Surrogate-model predictions

According to ML-estimated r2SCAN+rVV10, P6$_{3}$/mmc Ho(10$\bar{1}$0) on top of P$\bar{6}$m2 ZrTe(10$\bar{1}$0) has a work of separation of 1.82 J m⁻².
According to ML-estimated r2SCAN+rVV10, Fm$\bar{3}$m Al(100) on top of F$\bar{4}$3m ZnS(110) (remark: this method failed a lab check: work of separation) has a work of separation of 0.65 J m⁻².
According to ML-estimated r2SCAN+rVV10, R32 Ni3S2(01-12) on F-43m NbFeSb(110) (remark: this method failed a lab check: work of separation) has a work of separation of 2.64 J m⁻².
At the ML-estimated r2SCAN+rVV10 level, Cmcm ZrSi$_{2}$(001) on top of Pm$\bar{3}$m PaIr$_{3}$(100) shows a work of separation of 4.77 J m⁻².
At the ML-estimated r2SCAN+rVV10 level, Fm$\bar{3}$m Au(110) on top of P4$_{2}$/ncm AuBr(001) (remark: this method failed a lab check: work of separation) shows a work of separation of 0.5 J m⁻².
At the ML-estimated r2SCAN+rVV10 level, P6$_{3}$/mmc Nb$_{2}$AlC(0001) on top of Fm$\bar{3}$m HfO$_{2}$(111) (remark: this method failed a lab check: work of separation) shows a work of separation of 2.17 J m⁻².
At the ML-estimated r2SCAN+rVV10 level, Im$\bar{3}$m Nb(110) on top of P6/mmm NdGa$_{2}$(0001) shows a work of separation of 3.26 J m⁻².
At the ML-estimated r2SCAN+rVV10 level, I$\bar{4}$3d Y$_{2}$C$_{3}$(110) on top of P4/mmm TaRu(110) shows a work of separation of 2.79 J m⁻².
According to ML-estimated r2SCAN+rVV10, Pm$\bar{3}$m YZn(110) on top of P2$_{1}$3 CoSi(110) has a work of separation of 2.99 J m⁻².
At the ML-estimated r2SCAN+rVV10 level, the Ti(0001)–Sc-terminated ScB$_{2}$(11$\bar{2}$1) interface (remark: this method has passed no lab check, and failed one on pairs that react) shows a work of separation of 2.94 J m⁻².
At the ML-estimated r2SCAN+rVV10 level, Fm$\bar{3}$m La(111) on top of Pm$\bar{3}$m TiRu(100) shows a work of separation of 4.12 J m⁻².
According to ML-estimated r2SCAN+rVV10, Pm$\bar{3}$m LuMg(110) on top of P4$_{2}$/mnm IrO$_{2}$(101) has a work of separation of 5.46 J m⁻².